Machine-learning estimates for real and hypothetical materials

We ran ML-r2SCAN on the amorphous HfSiO4/Sr3Ir interface (remark: a learned potential made the glass) and found that its unrelaxed Wad is 2.27 J m⁻². We ran ML-r2SCAN+rVV10 on Ba12Ni2B6O23 [Pm, monoclinic] and found that its κL (avg., isotopically pure, 300 K, r2SCAN-BTE) is 0.96 W/mK. When Li3Ti8Co8NiPb3Sb5 [R3m] is calculated with ML-r2SCAN+rVV10, the enthalpy of formation is -0.45 eV per atom. We ran an ML model of the study of a defect (r2SCAN, against HSE06's band edges) on a substitutional Al impurity at the Zr site in PbZrO3 [Pbam, orthorhombic] (remark: further charges may be stable) and found that its formation energy of the defect with the Fermi level at mid-gap, under growth conditions that favour it is 0.25 eV. When a Ba antisite on the F site in BaSbSe2F [Pmn21, orthorhombic] is calculated with ML-HSE06 (remark: further charges may be stable), the acceptor ionization energy (-1/0) is 1.05 eV. When Cd2CrSbO7 [Cm, monoclinic] is calculated with ML-r2SCAN+U (remark: without LO-TO splitting), the highest-frequency Γ mode without LO–TO splitting is 847 1/cm. We ran ML-r2SCAN on the (102) surface of Ba3Bi2 [P43212, tetragonal] (from the bulk band edges) and found that its E_vac − E_VBM is 2.92 eV. When the (100) surface of Ti4RuGe [Cmc21, orthorhombic] is calculated with an ML model of the study of adsorption in HSE06 (starting from r2SCAN's structures), the energy of adsorption of CH3 from the Heyd–Scuseria–Ernzerhof (HSE06) functional is -0.40 eV. When Pd(111) deposited on litharge-type SnO(001) is calculated with ML-r2SCAN+rVV10 (remark: this method failed a lab check), the ideal work of separation is 2.27 J m⁻². We ran ML-r2SCAN+U on Li7PuO6 [R3, rhombohedral] and found that its enthalpy of formation is -2.35 eV per atom. When a Nb self-interstitial in Tl3NbSe4 [P-43m, cubic] is calculated with ML-r2SCAN with HSE06 band edges (remark: further charges may be stable), the acceptor ionization energy (-1/0) is 1.89 eV. We ran ML-HSE06 on the (100) surface of AgInLa4Te8 [C2] (from the bulk band edges) and found that its E_vac − E_VBM is 5.17 eV. We ran ML-r2SCAN with HSE06's shift on amorphous Hf59Zr32Si9 oxynitride with 14% N (remark: a learned potential made the glass; this method failed a lab check) and found that its estimated optical band gap (Tauc) is 4.08 eV. We ran ML-HSE06 on amorphous Sr51Si49 oxynitride with 26% N (remark: a learned potential made the glass) and found that its estimated band gap including tail states is 3.84 eV. We ran ML-r2SCAN on Hf2SnC [P63/mmc, hexagonal] and found that its shear modulus is 96 GPa. When a substitutional Si impurity at the N site in Al2(CN2)3 [R-3c, rhombohedral] is calculated with ML-r2SCAN with HSE06 band edges (remark: further charges may be stable), the acceptor ionization energy (-1/0) is 3.16 eV. We ran ML-r2SCAN+rVV10 on the cubic SiGe(110)/tetragonal MnF2(110) interface (remark: this method failed a lab check) and found that its ideal work of separation is 0.90 J m⁻². We ran ML-r2SCAN on GaB4NAs4 [R3m] (temperature: 300) and found that its κL (avg., isotopically pure, 300 K, r2SCAN-BTE) is 98 W/mK. We ran ML-r2SCAN on amorphous S65Mg29Ti6 oxynitride with 35% N (remark: a learned potential made the glass) and found that its ΔE_form is -1.82 eV per atom. We ran ML-r2SCAN on Y2NiGe [P4/mmm] and found that its estimated electronic band gap is 0.00 eV. When Nb2PdC [Cmcm, orthorhombic] is calculated with ML-r2SCAN, the Drude plasma energy ħΩ_p is 3.88 eV. When the (10-13) surface of Ta2NiS4 [P-3m1, trigonal] is calculated with ML-r2SCAN+rVV10, the γ_surf is 0.79 J m⁻². When Te vacancy diffusion in GeTe [Pnma, orthorhombic] (ion charge: -2, path: the easiest) is calculated with ML-HSE06 on a learned potential's paths, the migration energy is 0.51 eV. When the (10-14) surface of Ca3Al2H [R-3m] is calculated with ML-PBEsol, the work function is 2.91 eV.